Estimates from a network trained on simulations for possibly hypothetical materials.

monoclinic In4SnO7 [C2/m] / ML-r²SCAN / polaronic hole mass 4.4 mₑ
orthorhombic Rb7B22Te21AsSe16 [Fmmm] / ML-r²SCAN / polaronic hole mass 1.45 mₑ
hexagonal Dy(OK)3 [P6_3/m] / ML-r²SCAN / polaronic hole mass 18.0 mₑ
cubic ordered Mg0.75Hg0.25S [P-43m] / ML-r2SCAN+rVV10 and r2SCAN / polaronic hole mass 2.44 mₑ
MgNiTi3O8 [R-3m] / ML-r²SCAN / polaronic hole mass 8.1 mₑ
rhombohedral NaTmS2 [R-3m] / ML-r2SCAN+rVV10 and r2SCAN / polaronic hole mass 1.46 mₑ
Cd5Te3Pb2S4 [Fd-3m] / ML-r²SCAN / polaronic hole mass 0.81 mₑ
triclinic ordered HgSe0.5S0.5 [P-1] / ML-r2SCAN+rVV10 and r2SCAN / polaronic hole mass 0.79 mₑ
monoclinic GeRe2O6 [Cc] / ML-r²SCAN / polaronic hole mass 2.81 mₑ
monoclinic Ac2MgSnO6 [P2_1/c] / ML-r²SCAN / polaronic hole mass 5.8 mₑ
cubic Ra2ZnWO6 [Fm-3m] / ML-r²SCAN / polaronic hole mass 4.2 mₑ
monoclinic Cs4Na3TlS4 [P2/m] / ML-r²SCAN / polaronic hole mass 5.9 mₑ
ZnGa2SnAs4 [C2/c] / ML-r2SCAN+rVV10 and r2SCAN / polaronic hole mass 0.261 mₑ
rhombohedral Bi3AlSe6 [R3m] / ML-r2SCAN+rVV10 and r2SCAN / polaronic hole mass 0.75 mₑ
Na2MgSiS4 [R3] / ML-r²SCAN / polaronic hole mass 4.4 mₑ
monoclinic LiAgGa2S4 [Pc] / ML-r²SCAN / polaronic hole mass 1.67 mₑ